These calculated values have been blurred a little, so none is exact.

At the approximate r2SCAN level, the ΔE_seg (In0.5Ga0.5P bulk → interface) for the Sn-for-Ga or Sn-for-In substitution at the heterointerface of In0.5Ga0.5P on (001)-oriented GaAs (0.78 × 10¹⁴ atoms per square centimeter) is about -0.16 eV.
The table lists the approximate r2SCAN E_mig along [1 0 0] for interstitial C (C_{i}) diffusion in HZO (#7, ordered ferroelectric, q = +4) as about 0.93 eV.
Question: For migration of the Cd_{Ca}–V_{Ca} pair in calcium fluoride (#225, fluorite-type, q = -2), what is the energy of the highest saddle point for an impurity jump in approximate HSE06? Answer: about 1.9 eV.
In the approximate r2SCAN description of a Σ = 5 (210) boundary in molybdenum containing carbon in interstitial void 3, the segregation energy normalized by the number of defects is about -2.33 eV.
Result for sample 3 of the Si0.5Ge0.5/amorphous Ti0.62(Si,Ge)0.38 junction with B in place of Si at site 1 of plane 3 (coordination shell: 4 Si), approximate r2SCAN (VASP, relaxed) level, ΦBn shift: about 0.33 eV.
For In migration by the vacancy mechanism in BeO (P63mc, wurtzite, on Be's site, paired with a vacancy of Be, charge -1), the approximate HSE06 migration barrier within the (0 0 1) plane is 2.4 eV.
We report the approximate PBE0 metastable transition level ε(4+/3+) measured from the VBM for a N substitutional on O complexed with a Sn substitutional on In (N_{O}–Sn_{In}) in c-indium(III) oxide (remark: the host may rearrange around N_O–Sn_In(+3)) as about 1.23 eV.
For a system consisting of Cu(001) on top of CdF2(110), the approximate r2SCAN+rVV10 with HSE06 band edges ΦBn is about 0.60 eV.
